Machine-learning estimates, not calculations

{"formula": "tetragonal RuO₂(101)/monoclinic Pd₇Se₂(001)", "xc": "estimated r²SCAN+rVV10", "ideal work of separation (W_sep) [J/m²]": 1.5}
{"formula": "cubic Cs₂PbCl₆(110)/orthorhombic Ca₂Si(011)", "xc": "estimated r²SCAN+rVV10", "ideal work of separation (W_sep) [J/m²]": 2}
{"formula": "Mg(0001)/TiAl-terminated Ti₃AlN(111)", "xc": "estimated r²SCAN+rVV10", "remark": "this method has passed no lab check, and failed one on pairs that react", "separation work [J/m²]": 2.2}
{"formula": "cubic LiBr(100)/tetragonal In₂S₃(001)", "xc": "estimated r²SCAN+rVV10", "ideal work of separation (W_sep) [J/m²]": 0.5}
{"formula": "cubic NdTe(100)/hexagonal Ti(0001)", "xc": "estimated r²SCAN+rVV10", "ideal work of separation (W_sep) [J/m²]": 2.1}
{"formula": "cubic RuTe₂(100)/cubic LiBr(110)", "xc": "estimated r²SCAN+rVV10", "ideal work of separation (W_sep) [J/m²]": 0.3}
{"formula": "cubic TiN(100)/tetragonal AgAlSe₂(101)", "xc": "estimated r²SCAN+rVV10", "remark": "this method failed a lab check: work of separation", "ideal work of separation (W_sep) [J/m²]": 1}
{"formula": "trigonal Ti₂O(10-10)/tetragonal Ti₅Si₄(001)", "xc": "estimated r²SCAN+rVV10", "ideal work of separation (W_sep) [J/m²]": 4.4}
{"formula": "P63/mmc TaS2(0001) on Pnma Nb2C(100)", "xc": "estimated r²SCAN+rVV10", "ideal work of separation (W_sep) [J/m²]": 2.5}
{"formula": "cubic VFeSb(110)/cubic YNiBi(110)", "xc": "estimated r²SCAN+rVV10", "ideal work of separation (W_sep) [J/m²]": 2.1}
{"formula": "hexagonal TiB₂(10-12)/orthorhombic CaCl₂(110)", "xc": "estimated r²SCAN+rVV10", "remark": "this method failed a lab check: work of separation", "ideal work of separation (W_sep) [J/m²]": 0.9}
{"formula": "cubic Fe(110)/cubic SrTe(100)", "xc": "estimated r²SCAN+rVV10", "remark": "this method failed a lab check: work of separation", "ideal work of separation (W_sep) [J/m²]": 1.1}